Surrogate-model predictions

## monoclinic ZrO2, 1NN complex of one Cu atom in an interstitial position with the Li_i defect
estimated HSE06 results
binding energy (positive if they attract) (Cu_i(-1) + Li_i(+1) → Cu_i–Li_i(0)): 0.62 eV

## monoclinic HfO2 (P21/c), La_Hf-O_i pair
ML-predicted HSE06 results
association energy for La_Hf(-1) + O_i(-2) → La_Hf–O_i(-3): 0.17 eV

## bulk 2H-WS2, interstitial Na next to interstitial W
ML-estimated HSE06 results
binding energy (positive if they attract) (Na_i(+1) + W_i(+2) → Na_i–W_i(+3)): -0.79 eV

## wurtzite GaN (P63mc), nearest-neighbour configuration of a single Ag atom replacing Ga and the Ge-on-Ga substitution
ML-HSE06 results
fixed-charge binding energy for Ag_Ga(-1) + Ge_Ga(+1) → Ag_Ga–Ge_Ga(0): 0.63 eV

## silicon, complex of arsenic in place of one silicon atom and chlorine at a silicon site
ML-HSE06 results
pair binding energy for a Fermi level at mid-gap: 0.77 eV

## 2H-MoS2 (P63/mmc), chlorine atom occupying a sulfur site paired with an iron interstitial
ML-estimated HSE06 results
complex binding energy, Cl_S(0) + Fe_i(+1) → Cl_S–Fe_i(+1): 0.29 eV

## cubic In2O3, Ag at an In site next to F at an O site
estimated HSE06 results
binding energy evaluated at the conduction band's bottom: 1.23 eV

## zinc-blende CdTe (F-43m), Mg on the Cd sublattice adjacent to the Cr_i defect
surrogate HSE06 results
binding energy of the neutral pair: 0.12 eV

## wurtzite ZnO, C on O's site next to Zr on Zn's site
surrogate HSE06 results
binding energy (positive if they attract) (C_O(-1) + Zr_Zn(+2) + e⁻ → C_O–Zr_Zn(0)): 1.48 eV

## θ-Al2O3 (C2/m), single F interstitial with the Sn-on-Al substitution as its nearest neighbour
estimated HSE06 results
binding energy, neutral complex from neutral partners: 4.67 eV

## bulk hexagonal BN, nearest-neighbour configuration of an interstitial Cu atom and Zr occupying one B site
ML-estimated HSE06 results
complex binding energy for total charge -2: 0.97 eV

## monoclinic Ga2O3, V_Ga-Li_i pair
surrogate HSE06 results
stabilization energy of the pair in v_Ga(-3) + Li_i(+1) → v_Ga–Li_i(-2): 2.84 eV

## alpha-quartz GeO2 (P3121), nearest-neighbour configuration of Zn occupying one Ge site and the Mg-on-Ge substitution
surrogate HSE06 results
fixed-charge binding energy (q = -2): 1.21 eV

## zinc-blende BAs, F_As substitutional defect next to the Mg-on-B substitution
surrogate HSE06 results
reaction energy gain for F_As(+2) + Mg_B(-1) → F_As–Mg_B(+1): 2.79 eV

## diamond-cubic Ge (Fd-3m), interstitial Cu next to interstitial O
ML-HSE06 results
binding energy of the neutral pair: 0.25 eV

## 4H-SiC, single B atom replacing C as a nearest neighbour of N at a site normally held by Si
ML-predicted HSE06 results
neutral binding energy: 3.42 eV

## InGaZnO4 (P2/m), Ta on Ga's site next to interstitial O, an ordered alloy
estimated HSE06 results
fixed-charge binding energy (q = 0): 2.24 eV

## orthorhombic Si2N2O, O_N-Te_N complex
estimated HSE06 results
stabilization energy of the pair in O_N(-1) + Te_N(+1) → O_N–Te_N(0): 1.77 eV

## Hf0.5Zr0.5O2 in hafnia's polar orthorhombic form, with Hf and Zr in alternate (001) planes, beryllium at a zirconium site next to a vacancy on the hafnium site
estimated HSE06 results
pair binding energy at total charge -6: -0.61 eV

## SiGe, ordered as zinc blende (the real alloy is random), complex of a B_Si substitution and Ru in place of one Ge atom
surrogate HSE06 results
binding energy (positive if they attract) (B_Si(-1) + Ru_Ge(+2) → B_Si–Ru_Ge(+1)): 0.82 eV

## zinc-blende gallium(III) arsenide, vanadium at an interstitial site adjacent to sodium at the gallium position
ML-HSE06 results
binding energy (positive if they attract) (between neutral defects): 2.8 eV

## hexagonal La2O3, Mo_La-C_i complex
surrogate HSE06 results
pair binding energy at total charge -3: 1.57 eV

## cubic Y2O3 (Ia-3), Ga occupying one Y site with a single Fe interstitial as its nearest neighbour
ML-HSE06 results
binding energy (positive if they attract) (Ga_Y(-2) + Fe_i(0) → Ga_Y–Fe_i(-2)): 0.79 eV

## α-quartz SiO2, Li_i-O_i complex
ML-HSE06 results
binding energy (positive if they attract) (Fermi level at the conduction band's bottom): 1.01 eV